# Estimates from a network trained on simulations (not simulated directly)

With ML-HSE06 + spin-orbit coupling, we obtain for the GaP0.6875As0.3125/Zn0.375Hg0.625S heterojunction, (001) orientation, at the in-plane lattice constant of InP (remark: this method failed a lab check) a valence-band edge of GaAs0.3125P0.6875 above that of Hg0.625Zn0.375S of 0.70 eV. With ML-r2SCAN+rVV10 with HSE06 band edges, we obtain for a tetragonal NbRu(111)/cubic ZrOS(110) Schottky contact (remark: this method failed a lab check) an electron Schottky barrier of 0.82 eV. Calculations on the (011) facet of H5P3O10 in P-1, #2 with ML-r2SCAN+rVV10 yield a specific surface energy of 0.24 J m⁻². Calculations on RbPb2IO6 in P21/c, #14 with ML-HSE06 yield an electronic part of the relative permittivity (ε_el) of 3.91.